Surrogate-model predictions for real and hypothetical materials (not first-principles results)

ML-r2SCAN+rVV10 run on C10H16N4Se3 (P21, #4) finished: elastic constant (C44) = 6 GPa
ML-r2SCAN run on CrTa4S8 (P63/mmc, #194) finished: mean phonon frequency = 256 cm-1
ML-r2SCAN+rVV10 run on HfMnZn2Bi2 (Pm, #6) finished: volume = 22 Å³ per atom
ML-r2SCAN run on LaHf2Mn2CoNi18 (Pccm) finished: vibrational free energy (298 K) = -10 meV/atom
ML-r2SCAN+rVV10 run on Sr3Ru2Pd2Sb4 (P-3m1) finished: reflectance (550 nm) = 45 %
ML-r2SCAN run on Sc3NbMn8 (P1, #1) finished: lowest plasma frequency = 1.0 eV
ML-r2SCAN+U run on ScMoO4 (Fddd, #70) finished: isochoric specific heat at 298 K = 0.55 J/(g K)
ML-r2SCAN+rVV10 run on TlScSe2 (R-3m, #166) finished: cohesive energy with spin-orbit coupling = 4.3 eV/atom